| crystal | space group | system | functional | work function [eV] |
|---|---|---|---|---|
| CaAgO2 | P4/nmm, #129 | (112)-oriented surface | ML-r²SCAN+rVV10 | 4.67 |
| Rh5CuZn4 | P4/mmm, #123 | (201)-oriented surface | ML-r²SCAN+rVV10 | 4.77 |